Surrogate-model predictions

P63/mmc Ti2InN(0001) on Fm-3m GeTe(111) by estimated r2SCAN+rVV10 (remark: this method failed a lab check: work of separation) -> work of separation W_sep 2.88 J/m^2
Rb2S3 (010) (Cmc21)/SrWO4 (001) (I41/a) junction by estimated r2SCAN+rVV10 -> work of separation W_sep 0.48 J/m^2
Ti5Te4 (100) (I4/m)/YB2 (10-10) (P6/mmm) junction by estimated r2SCAN+rVV10 -> work of separation W_sep 1.68 J/m^2
NbGa3 (101) (I4/mmm)/CuAlS2 (101) (I-42d) junction by estimated r2SCAN+rVV10 (remark: this method failed a lab check: work of separation) -> work of separation W_sep 1.52 J/m^2
Sb2Se3 (100) (Pnma)/ZrMo2O8 (001) (C2/c) junction by estimated r2SCAN+rVV10 -> work of separation W_sep 0.27 J/m^2
Re (10-10) (P63/mmc)/PdS2 (001) (Pbca) junction by estimated r2SCAN+rVV10 (remark: this method failed a lab check: work of separation) -> work of separation W_sep 2.41 J/m^2
VNi3 (001) (I4/mmm)/KBiS2 (11-20) (R-3m) junction by estimated r2SCAN+rVV10 (remark: this method failed a lab check: work of separation) -> work of separation W_sep 2.02 J/m^2
AuSn (10-11) (P63/mmc)/InBi (001) (P4/nmm) junction by estimated r2SCAN+rVV10 -> work of separation W_sep 0.84 J/m^2
Ir (111) (Fm-3m)/PrMg (100) (Pm-3m) junction by estimated r2SCAN+rVV10 -> work of separation W_sep 4.19 J/m^2
ZrW2 (100) (Fd-3m)/Ru7B3 (0001) (P63mc) junction by estimated r2SCAN+rVV10 -> work of separation W_sep 5.32 J/m^2
Ru (0001) (P63/mmc)/NbN (10-10) (P-6m2) junction by estimated r2SCAN+rVV10 -> work of separation W_sep 2.92 J/m^2
SrNbO3 (010) (Pnma)/NiSb (10-11) (P63/mmc) junction by estimated r2SCAN+rVV10 -> work of separation W_sep 2.31 J/m^2
KH (100) (Fm-3m)/CdBr2 (0001) (P63mc) [4H polytype] junction by estimated r2SCAN+rVV10 -> work of separation W_sep 0.18 J/m^2
HfO2 (001) (P42/nmc)/NaN3 (01-12) (R-3m) junction by estimated r2SCAN+rVV10 -> work of separation W_sep 0.71 J/m^2
P42/mnm TaO2(100) on Pmmn Cu3Sn(100) by estimated r2SCAN+rVV10 -> work of separation W_sep 0.81 J/m^2
Pnnm FeSe2(010) on P42/mmc PtS(110) by estimated r2SCAN+rVV10 -> work of separation W_sep 1.3 J/m^2
Ag2F (10-10) (P-3m1)/Ge (110) (Fd-3m) junction by estimated r2SCAN+rVV10 (remark: this method failed a lab check: work of separation) -> work of separation W_sep 1.79 J/m^2
BaTiO3 (11-20) (R3m)/YScO3 (100) (Pnma) junction by estimated r2SCAN+rVV10 -> work of separation W_sep 2.68 J/m^2
Ti5Al2C3 (0001) (R-3m)/MgH2 (100) (P42/mnm) junction by estimated r2SCAN+rVV10 (remark: this method failed a lab check: work of separation) -> work of separation W_sep 2.32 J/m^2
Hf5Ge3 (10-10) (P63/mcm)/La2O3 (110) (Ia-3) junction by estimated r2SCAN+rVV10 (remark: this method failed a lab check: work of separation) -> work of separation W_sep 2.15 J/m^2
YSi2 (10-10) (P6/mmm)/WSi2 (001) (I4/mmm) junction by estimated r2SCAN+rVV10 -> work of separation W_sep 2.28 J/m^2
Fm-3m HoS(100) on Ibam V6Si5(010) by estimated r2SCAN+rVV10 -> work of separation W_sep 2.09 J/m^2
Fd-3m ZrMo2(110) on I222 Ag2BaSnSe4(001) by estimated r2SCAN+rVV10 (remark: this method failed a lab check: work of separation) -> work of separation W_sep 2.64 J/m^2
YPd3 (111) (Pm-3m)/Ba2MgWO6 (111) (Fm-3m) junction by estimated r2SCAN+rVV10 (remark: this method failed a lab check: work of separation) -> work of separation W_sep 2.25 J/m^2